Estimated by a model fitted to DFT

estimated r²SCAN+rVV10 gives R32 Ni3Se2(10-11) on F-43m YPtSb(100) (remark: this method failed a lab check: work of separation) an ideal work of separation of 1.27 J/m2.